Machine-learning estimates, not calculations

## body-centered tetragonal In(001) on top of hexagonal NbAu2(10-11)
estimated r2SCAN+rVV10 results
work of separation: 2.2 J m⁻²